| Compound | Space group | System | Method | Remark | Result |
|---|---|---|---|---|---|
| rhombohedral AgCr2As2S4 | No. 166 | - | ML-r2SCAN | - | plasma energy ħω_p 1.73 eV |
| a-Ba0.53Al0.47OxNy (N/(N+O) = 0.35) | - | - | ML-r2SCAN+rVV10 | a learned potential made the glass | tensile modulus 63 GPa |
| tetragonal NiBr2 | No. 136 | - | ML-r2SCAN+U | without LO-TO splitting | highest optical phonon frequency at Γ 232 1/cm |
| NbC (100)–1L-ZrNCl interface | - | - | ML-r2SCAN+rVV10 with HSE06 band edges | this method failed a lab check | n-type SBH 0.06 eV |
| Cr | Im-3m | dilute W solute | ML-r2SCAN | - | solution energy relative to the elemental solute 0.78 eV |
| orthorhombic La4NiRh3 | No. 25 | - | ML-r2SCAN | - | shear modulus 16.9 GPa |
| orthorhombic Ba2Mg3O5 | No. 71 | - | ML-r2SCAN | without LO-TO splitting | highest optical phonon frequency at Γ 600 1/cm |
| LaV3O9 | P21/m | Cl on O's site, in the growth that favours it most | ML-r2SCAN with HSE06 band edges | further charges may be stable | formation energy for E_F in the middle of the band gap 0.89 eV |
| amorphous S91La9 oxynitride with 24% N | - | - | an ML model of a learned potential | - | mass density (ρ) 3.30 g/cm³ |
| In0.6875Al0.1875Ga0.125P/Mg0.4375Hg0.5625S heterostructure on a (001) InP substrate | - | - | ML-HSE06+SOC | this method failed a lab check | valence-band edge of the first layer above that of the second layer 0.68 eV |
| Sr2Pd3Si2 | C2/m | - | ML-r2SCAN | - | compression modulus 72 GPa |
| amorphous Si53Al34Ca13 oxynitride with 49% N | - | - | ML-r2SCAN+rVV10 | a learned potential made the glass | mass density (ρ) 2.92 g/cm³ |